# Output of a DFT surrogate for materials that may not exist

[ML-r²SCAN] tetragonal BiRh2Ca5 (I4/mcm): estimated band gap = 0.0 eV
[an ML model of a dielectric-dependent hybrid+SOC] interface of β-Al0.5In0.25Ga1.25O3 with β-AlGaO3 (substrate: β-Al1.25Ga0.75O3(001)) (remark: this method failed a lab check): hole barrier from the first layer into the second = 0.2 eV